According to ML-r2SCAN+rVV10, CsCuO(110) on a Rh(110) substrate, coincidence cell 3 (remark: this method failed a lab check) has a work of separation of 1.02 J/m². According to ML-HSE06 + SOC, Al0.5Ga0.5Sb/In0.75Al0.0625Ga0.1875As0.8125Sb0.1875 on InAs(001) (remark: this method failed a lab check) has an electron barrier from the first layer into the second of -1.16 eV.